a-Ge11As12Se77 by ML-r2SCAN+rVV10 (remark: a learned potential made the glass) -> elastic modulus (E) 13 GPa
amorphous Ta52Si27Hf21 oxide by ML-r2SCAN+rVV10 (remark: a learned potential made the glass) -> elastic modulus (E) 86 GPa
amorphous 59.9HfO2-27.1ZrO2-8.5Ta2O5-4.5Ga2O3 (mol%) by ML-r2SCAN+rVV10 (remark: a learned potential made the glass) -> elastic modulus (E) 136 GPa
amorphous In83Sn13Zn4 oxide by ML-r2SCAN+rVV10 (remark: a learned potential made the glass) -> elastic modulus (E) 111 GPa
amorphous Ge40Zr28Al24Si8 oxide by ML-r2SCAN+rVV10 (remark: a learned potential made the glass) -> elastic modulus (E) 96 GPa
a-Hf0.66La0.29Si0.05O1.641N0.143 by ML-r2SCAN+rVV10 (remark: a learned potential made the glass) -> elastic modulus (E) 118 GPa
a-C61H27P12 (mass density 2.814 g cm⁻³) by ML-r2SCAN+rVV10 (remark: a learned potential made the glass) -> elastic modulus (E) 410 GPa
a-P50Al17Y21Fe12 by ML-DFT (r2SCAN) (remark: a learned potential made the glass; the modulus is about 15% above a fully relaxed glass's) -> elastic modulus (E) 93 GPa
a-Si10C57N4H29 (mass density 2.228 g cm⁻³) by ML-r2SCAN+rVV10 (remark: a learned potential made the glass) -> elastic modulus (E) 175 GPa
amorphous 35.5Al2O3-29.8ZrO2-28.4TiO2-6.4La2O3 (mol%) by ML-r2SCAN+rVV10 (remark: a learned potential made the glass) -> elastic modulus (E) 132 GPa
amorphous Fe70Co15Sc15 alloy by ML-DFT (r2SCAN) (remark: a learned potential made the glass; the modulus is about 15% above a fully relaxed glass's) -> elastic modulus (E) 120 GPa
amorphous Cu74Zr18Ni8 by ML-DFT (r2SCAN) (remark: a learned potential made the glass; the modulus is about 15% above a fully relaxed glass's) -> elastic modulus (E) 95 GPa
amorphous 77.1ZnO-11.7Ta2O5-11.2GeO2 (mol%) by ML-r2SCAN+rVV10 (remark: a learned potential made the glass) -> elastic modulus (E) 91 GPa
amorphous Fe45B25Co30 by ML-DFT (r2SCAN) (remark: a learned potential made the glass; the modulus is about 15% above a fully relaxed glass's) -> elastic modulus (E) 191 GPa
amorphous Hf66Cu34 oxynitride with 19% N by ML-r2SCAN+rVV10 (remark: a learned potential made the glass) -> elastic modulus (E) 134 GPa
amorphous 55.6HfO2-20.8Y2O3-18.1Al2O3-5.6ZrO2 (mol%) by ML-r2SCAN+rVV10 (remark: a learned potential made the glass) -> elastic modulus (E) 137 GPa
amorphous 46Ta2O5-31Al2O3-23TiO2 (mol%) by ML-r2SCAN+rVV10 (remark: a learned potential made the glass) -> elastic modulus (E) 106 GPa
a-P56Mg35H9 (mass density 2.924 g cm⁻³) by ML-r2SCAN+rVV10 (remark: a learned potential made the glass) -> elastic modulus (E) 112 GPa
a-Si0.84Mg0.16O1.408N0.288 by ML-r2SCAN+rVV10 (remark: a learned potential made the glass) -> elastic modulus (E) 97 GPa
amorphous Sn54Hf34W12 oxide by ML-r2SCAN+rVV10 (remark: a learned potential made the glass) -> elastic modulus (E) 119 GPa
a-Si0.65B0.35O0.801N0.683 by ML-r2SCAN+rVV10 (remark: a learned potential made the glass) -> elastic modulus (E) 117 GPa
a-Ge50Ga29Se21 by ML-r2SCAN+rVV10 (remark: a learned potential made the glass) -> elastic modulus (E) 74 GPa
amorphous 35.1Y2O3-47.3HfO2-17.6Nb2O5 (mol%) by ML-r2SCAN+rVV10 (remark: a learned potential made the glass) -> elastic modulus (E) 118 GPa
amorphous 63.9HfO2-19Al2O3-9.5Sc2O3-7.5Ta2O5 (mol%) by ML-r2SCAN+rVV10 (remark: a learned potential made the glass) -> elastic modulus (E) 144 GPa
amorphous Zr50Hf26Si24 oxide by ML-r2SCAN+rVV10 (remark: a learned potential made the glass) -> elastic modulus (E) 119 GPa
amorphous Mg52Si26In18Zr4 oxide by ML-r2SCAN+rVV10 (remark: a learned potential made the glass) -> elastic modulus (E) 111 GPa
a-Mo50H50 (mass density 1.821 g cm⁻³) by ML-r2SCAN+rVV10 (remark: a learned potential made the glass) -> elastic modulus (E) 138 GPa
amorphous 51.6In2O3·43.8SnO2·4.7Ga2O3 by ML-r2SCAN+rVV10 (remark: a learned potential made the glass) -> elastic modulus (E) 114 GPa
amorphous Co61Hf39 oxynitride with 5% N by ML-r2SCAN+rVV10 (remark: a learned potential made the glass) -> elastic modulus (E) 123 GPa
a-Si78H22 (mass density 2.288 g cm⁻³) by ML-r2SCAN+rVV10 (remark: a learned potential made the glass) -> elastic modulus (E) 101 GPa
amorphous 25.9Ta2O5-51.9GeO2-22.2P2O5 (mol%) by ML-r2SCAN+rVV10 (remark: a learned potential made the glass) -> elastic modulus (E) 66 GPa
a-Ta0.82Si0.18O2.199N0.14 by ML-r2SCAN+rVV10 (remark: a learned potential made the glass) -> elastic modulus (E) 92 GPa